| compound | space group | case | theory | remark | result |
|---|---|---|---|---|---|
| LuNiO2 | P21/m | - | ML-r²SCAN | - | shear modulus 40.1 GPa |
| a-B0.6Ti0.4O1.7 deposited on InGaP2 | - | - | ML-r²SCAN with hybrid band edges | a learned potential made the glass; this method failed a lab check | electron barrier 1.39 eV |
| Y5PdGa4 | P4/mmm, No. 123 | neutral palladium monovacancy, in the palladium-rich limit | ML-r²SCAN | - | formation energy 1.93 eV |
| Rh(001) on Pd2Si(0001) | - | - | ML-r²SCAN+rVV10 | this method failed a lab check | work of separation 3.95 J/m² |
| Hg2ZnS3 | Cmc21 | interstitial H, in the growth that favours it most | ML-r²SCAN with HSE06 band edges | further charges may be stable | formation energy with Fermi level in mid gap 0.72 eV |
| Ca7Pd4O15 | Pc, No. 7 | - | ML-r²SCAN | - | mean electron effective mass 3.7 m_e |
| trigonal Mg4Nb2O9(0001)/orthorhombic RuAs2(010) interface | - | - | ML-r²SCAN+rVV10 | this method failed a lab check | work of separation 0.44 J/m² |
| Ni3Ge2Si | Pmmn, No. 59 | - | ML-r²SCAN | - | bulk modulus 162 GPa |
| Ca3TeO6 | R-3, No. 148 | lithium atom occupying a calcium lattice site, in the growth environment that most promotes this defect | ML-r²SCAN with HSE06 band edges | further charges may be stable | formation energy with Fermi level in mid gap 0.67 eV |
| amorphous Ca24S56Se20 | - | - | ML-r²SCAN+rVV10 | a learned potential made the glass | formation energy -0.76 eV/atom |
| HgCd2BeTe4 | I-42m, No. 121 | - | ML-r²SCAN+rVV10 | - | predicted band gap 1.17 eV |
| Re(0001) on LaOBr(001) (matlockite structure) | - | - | ML-r²SCAN+rVV10 | this method failed a lab check | work of separation 0.52 J/m² |